{"formula": "amorphous Si–Al–Ca–O–N (29.7 at.% Si, 7.5 at.% Al, 2.4 at.% Ca, 35 at.% O and 25.4 at.% N)", "xc": "ML-r²SCAN", "remark": "a learned potential made the glass", "static relative permittivity εr": 7.2}
{"formula": "amorphous Al–K–Hf–O (22.7 at.% Al, 11.6 at.% K, 8.6 at.% Hf and 57.1 at.% O)", "xc": "ML-r²SCAN", "remark": "a learned potential made the glass", "static relative permittivity εr": 9}